Surrogate-model predictions

When P63/m Nb3Se4(10-10) on R-3m Pt3Te4(0001) is calculated with ML-predicted r2SCAN+rVV10, the work of interfacial separation is 1 J/m^2.

When LaPt2(111) [Fd-3m] on top of LuIr2(111) [Fd-3m] is calculated with ML-predicted r2SCAN+rVV10, the work of interfacial separation is 4.3 J/m^2.

When ZrSiS(001) [P4/nmm] on top of TbZn(100) [Pm-3m] is calculated with ML-predicted r2SCAN+rVV10, the work of interfacial separation is 2.4 J/m^2.

We ran ML-predicted r2SCAN+rVV10 on LiPd(0001) [P-6m2] on top of ScNbO4(110) [P2/c] (remark: this method failed a lab check: work of separation) and found that its work of interfacial separation is 1.3 J/m^2.

When the NiAl(110)/MoSi-terminated Mo3Si(001) interface is calculated with ML-predicted r2SCAN+rVV10 (remark: this method has passed no lab check, and failed one on pairs that react), the work of separation (WoS) is 3.5 J/m^2.

When CaI2(0001) [P-3m1] on top of YOF(0001) [R-3m] is calculated with ML-predicted r2SCAN+rVV10, the work of interfacial separation is 0.2 J/m^2.

We ran ML-predicted r2SCAN+rVV10 on Ca4Bi2O(001) [I4/mmm] on top of MgO(100) [Fm-3m] and found that its work of interfacial separation is 0.5 J/m^2.

We ran ML-predicted r2SCAN+rVV10 on SrTe(100) [Fm-3m] on top of ScAlN2(110) [Pmc21] [wurtzite (10-10)] and found that its work of interfacial separation is 1.4 J/m^2.

We ran ML-predicted r2SCAN+rVV10 on YSi2(001) [I41/amd] on top of YN(100) [Fm-3m] (remark: this method failed a lab check: work of separation) and found that its work of interfacial separation is 1.5 J/m^2.

We ran ML-predicted r2SCAN+rVV10 on Fm-3m PbS(100) on P-1 Nb2Se9(010) and found that its work of interfacial separation is 0.5 J/m^2.

When the Nb(110)/V-terminated SrVO3(001) interface is calculated with ML-predicted r2SCAN+rVV10 (remark: this method has passed no lab check, and failed one on pairs that react), the work of separation (WoS) is 3.5 J/m^2.

We ran ML-predicted r2SCAN+rVV10 on ZrSi(010) [Cmcm] on top of MoSi2(110) [I4/mmm] and found that its work of interfacial separation is 3.3 J/m^2.